Machine-learning estimates, not calculations

- trigonal Ti3O(10-10)/orthorhombic FeB(001) junction: estimated r²SCAN+rVV10 separation work 3.47 J/m2
- Sc(0001)/Ti-terminated PbTiO3(100) stack: estimated r²SCAN+rVV10 (remark: this method failed a lab check: a work of adhesion's change between two substrates) ideal work of separation (W_sep) 3.04 J/m2
- tetragonal YSi2(001)/cubic SrN2O6(100) junction: estimated r²SCAN+rVV10 (remark: this method failed a lab check: work of separation) separation work 2.04 J/m2
- hexagonal LaBr3(11-20)/hexagonal BeO(10-10) junction: estimated r²SCAN+rVV10 separation work 0.24 J/m2